Cs1 H6 Ir1 Mn1 in P2$_1$3, cubic, Y at the Cs position, at the chemical potential limit most favorable to the defect
functional: ML-r2SCAN with HSE06 band edges
remark: further charges may be stable
energy of defect formation with the Fermi level at the gap centre: 3.07 eV

Ba4 Ga2 O7 in P2$_1$/c, monoclinic, Cr at the Ga position, at the chemical potential limit most favorable to the defect
functional: ML-r2SCAN with HSE06 band edges
remark: further charges may be stable
energy of defect formation with the Fermi level at the gap centre: 0.23 eV

Ag1 Al4 Li3 Mg8 S16 in R-3m, rhombohedral, Cl at the S position, at the chemical potential limit most favorable to the defect
functional: ML-r2SCAN with HSE06 band edges
remark: further charges may be stable
energy of defect formation with the Fermi level at the gap centre: 0.92 eV

SbAsSe4 in P-1, interstitial Sb, in the growth that favours it most
functional: ML-r2SCAN with HSE06 band edges
remark: further charges may be stable
energy of defect formation with the Fermi level at the gap centre: 1.39 eV

Cs1 Te3 Y1 Zn1 in Cmcm, orthorhombic, Li at the Zn position
functional: an ML model of the study of a defect (r2SCAN, against HSE06's band edges, with one trapped carrier's self-interaction removed)
remark: further charges may be stable
ΔE$_f$ of the defect at midgap under optimal growth conditions for its formation: -0.38 eV

K2SeS4 in Pnma, Sr on K's site
functional: an ML model of the study of a defect (r2SCAN, against HSE06's band edges)
remark: further charges may be stable
ΔE$_f$ of the defect at midgap under optimal growth conditions for its formation: 0.72 eV

Ba1 S1 in Fm-3m, cubic, Ba vacancy defect, at the chemical potential limit most favorable to the defect
functional: ML-r2SCAN+rVV10 with HSE06 band edges
remark: further charges may be stable
energy of defect formation with the Fermi level at the gap centre: 1.74 eV

S2 Si1 in P2$_1$/c, monoclinic, P at the S position, at the chemical potential limit most favorable to the defect
functional: ML-r2SCAN+rVV10 with HSE06 band edges
remark: further charges may be stable
energy of defect formation with the Fermi level at the gap centre: 1.22 eV

Be1 Cd1 O2 in Cm, monoclinic, Be vacancy defect, at the chemical potential limit most favorable to the defect
functional: ML-r2SCAN with HSE06 band edges
remark: further charges may be stable
energy of defect formation with the Fermi level at the gap centre: 3.55 eV

y-Y$_2$Si$_2$O$_7$, Mg at the Y position, at the chemical potential limit most favorable to the defect
functional: ML-r2SCAN with HSE06 band edges
remark: further charges may be stable
energy of defect formation with the Fermi level at the gap centre: 0.26 eV

Nb2 O5 in C2/c, monoclinic, H interstitial defect
functional: an ML model of the study of a defect (r2SCAN, against HSE06's band edges, with one trapped carrier's self-interaction removed)
remark: further charges may be stable
ΔE$_f$ of the defect at midgap under optimal growth conditions for its formation: -0.60 eV

Mg1 O3 V1 in R-3, rhombohedral, interstitial vanadium, at the chemical potential limit most favorable to the defect
functional: ML-r2SCAN with HSE06 band edges
remark: further charges may be stable
energy of defect formation with the Fermi level at the gap centre: 1.81 eV

ordered Mg$_{0.75}$Cd$_{0.25}$Te in Pc, monoclinic, interstitial Cd, at the chemical potential limit most favorable to the defect
functional: ML-r2SCAN+rVV10 with HSE06 band edges
remark: further charges may be stable
energy of defect formation with the Fermi level at the gap centre: 1.62 eV

ordered Ga$_{0.2}$Al$_{0.8}$Sb in Imm2, orthorhombic, H interstitial defect, at the chemical potential limit most favorable to the defect
functional: ML-r2SCAN+rVV10 with HSE06 band edges
remark: further charges may be stable
energy of defect formation with the Fermi level at the gap centre: 1.63 eV

Cu2 Ge1 S3 Te1 Zn1 in Cm, monoclinic, Mn at the Cu position
functional: an ML model of the study of a defect (r2SCAN, against HSE06's band edges)
remark: further charges may be stable
ΔE$_f$ of the defect at midgap under optimal growth conditions for its formation: 0.56 eV

Ba3 Pb6 Se7 Te2 in P-31m, trigonal, Te-on-Ba antisite defect, at the chemical potential limit most favorable to the defect
functional: ML-r2SCAN+rVV10 with HSE06 band edges
remark: further charges may be stable
energy of defect formation with the Fermi level at the gap centre: 1.02 eV

ordered Hg$_{0.75}$Cd$_{0.25}$S in Pmn2$_1$, orthorhombic, Sr at the Hg position, at the chemical potential limit most favorable to the defect
functional: ML-r2SCAN+rVV10 with HSE06 band edges
remark: further charges may be stable
energy of defect formation with the Fermi level at the gap centre: 0.77 eV

CsRu4Br11 in Pmma, S on Br's site, in the growth that favours it most
functional: ML-r2SCAN+rVV10 with HSE06 band edges
remark: further charges may be stable
energy of defect formation with the Fermi level at the gap centre: 0.64 eV

Al2 Te4 Zn1 in I-4, tetragonal, Zn-on-Al antisite defect, at the chemical potential limit most favorable to the defect
functional: ML-r2SCAN+rVV10 with HSE06 band edges
remark: further charges may be stable
energy of defect formation with the Fermi level at the gap centre: -0.04 eV

Ag1 La1 O1 Te1 in P4/nmm, tetragonal, H interstitial defect
functional: an ML model of the study of a defect (r2SCAN+rVV10, against HSE06's band edges)
remark: further charges may be stable
ΔE$_f$ of the defect at midgap under optimal growth conditions for its formation: 1.87 eV

TbErAg2Se4 in Cmm2, Sr on Ag's site, in the growth that favours it most
functional: ML-r2SCAN with HSE06 band edges
remark: further charges may be stable
energy of defect formation with the Fermi level at the gap centre: 1.92 eV

Mg3 Mn4 O8 Ra1 in P2$_1$, monoclinic, Al at the Mg position
functional: an ML model of the study of a defect (r2SCAN, against HSE06's band edges)
remark: further charges may be stable
ΔE$_f$ of the defect at midgap under optimal growth conditions for its formation: -0.30 eV

Cd1 P2 Se1 in Pbca, orthorhombic, P vacancy defect, at the chemical potential limit most favorable to the defect
functional: ML-r2SCAN+rVV10 with HSE06 band edges
remark: further charges may be stable
energy of defect formation with the Fermi level at the gap centre: 1.64 eV

C2 F6 Te2 in P2$_1$/c, monoclinic, Ag interstitial defect
functional: an ML model of the study of a defect (r2SCAN+rVV10, against HSE06's band edges)
remark: further charges may be stable
ΔE$_f$ of the defect at midgap under optimal growth conditions for its formation: 1.26 eV